Machine-learning estimates, not calculations

We ran ML-predicted HSE on the (Ga_P–Se_P) defect complex in indium monophosphide (remark: shallow levels aren't counted) and found that its (−/0) thermodynamic transition level above the valence band edge is 0.88 eV.
When the (Si_Ga–N_i) defect complex in gallium(III) antimonide is calculated with ML-estimated HSE, the binding energy of the complex (isolated defects minus complex) for neutral pair from neutral constituents is 1.47 eV.